Estimates, from a fitted model

# ML-estimated highest optical mode frequency [cm^-1]; ML-estimated heat conductivity [W/(m K)]; ML-estimated melting point [kelvin]
Na3AlZnGa2Te7, 332 0.63 966
Cs4KZnSn2As5, 255 0.59 959
KLi2InF6 (space group Fm-3m), 594 2.0 1174
Li2PtC2, 1855 9 1310
CrAs2AuSe6, 313 1.2 842
H2O7Pr4, 1571 2.0 1638
Fe1.9Co0.1O3, 657 9 1707
Re0.08Mo0.92Si2, 452 23 2183
SrCo(OH)4·H2O, 3661 1.6 785
NaC6 (space group Fddd), 1575 90 1640
ScNiGe0.03Si0.97, 380 19 1793
Ba2Ni3HO6, 1372 2.8 1548
AsSb2, 184 10 859
Bi0.62Sb1.38Te3, 156 1.2 864
FeAsSe3, 313 3.1 872
Ge2H2O3, 2121 2.2 503